Compound, Space group, Case, Method, Result
BaSr4Ag, P21/m, "Ba and Sr on each other's sites, charge: 0", ML-r2SCAN meta-GGA, antisite pair formation energy (nearby sites) -0.1 eV
(2 1 0)-oriented monoclinic TiSnMoO7 surface, "P21/m, no. 11", -, ML-r2SCAN+rVV10, VBM depth below vacuum 7.9 eV
(1 5 0)-oriented orthorhombic La2Zn5Si surface, "Cmcm, no. 63", -, ML-r2SCAN meta-GGA, E_vac − EF 3.5 eV
tetragonal Ta2Pd9Zn, "P4/mmm, no. 123", -, ML-r2SCAN meta-GGA, bulk resistivity at room temperature 30 uOhm cm